ML-r²SCAN+U predicts that F6MgMnSr in Pbca has a universal elastic anisotropy index of 0.43. ML-r²SCAN gives Hf3P2 in Pnma a universal elastic anisotropy index of 0.33.